Wherever a method is named below, the value is a machine-learned estimate of what it would give, not a calculation or measurement. Some random noise has been added.

Q: What is the estimated HSE06 binding energy (drop in energy from two distant neutral defects to one neutral pair) for a single Cl interstitial and a single Nb interstitial on neighbouring sites in anatase TiO2? A: 3.7 eV.
As for As on the Si sublattice at the interface between Na and Si(110) (remark: an idealized interface), the segregation energy with estimated r2SCAN comes out at -1.9 eV.
With the estimated r2SCAN functional, the interfacial work of separation for NiAl(110) in contact with TiO2-ended cubic perovskite-type SrTiO3(001) across an interface containing O at a dose of 8.8e14 cm^-2 (remark: not checked against measurements) works out to 1.37 J/m2.
The estimated HSE06 value of the pair stabilization energy (energy saved by combining two neutral defects into a neutral complex) for the first-neighbour pair formed by Ti substituting for Ge and the Te_Ge substitutional defect in germanium is 1.5 eV.
For Bi occupying one Mo site as a nearest neighbour of an extra Hf atom on the monolayer in monolayer MoS2, estimated HSE06 gives the binding energy (cost of moving the two defects far apart, all species neutral) as 5.5 eV.
The estimated r2SCAN+rVV10 result for the relaxed work of separation of TaB(111) (CrB structure) coated with Ga(010), with 6.1e14 atoms/cm² of Mg at the boundary (remark: this method has passed no lab check, and failed one on pairs that react) is 2.4 J/m².
Estimated HSE06 puts the pair binding strength (energy by which the neutral pair lies below its separate neutral constituents) for the W_i defect and the Fe interstitial on neighbouring sites in wurtzite BeO at 0.5 eV.
The estimated HSE06 sequential binding energy (energy with which the preformed neutral cluster holds one further neutral interstitial) for a single Fe interstitial bound to a cluster of one Bi substituted next to a vacancy in germanium is about 2.65 eV.
Estimated HSE06 puts the neutral-pair binding energy (positive when the pair is more stable than its separate neutral parts) for Fe occupying one Si site in the first coordination shell of the Se_Si substitutional defect in SiGe at 1.55 eV.
